Crystal	Space group	Functional	Largest shear piezoelectric strain coefficient [pC/N]
B₁₅PrO₂₄	C2	ML-r²SCAN and HSE06	5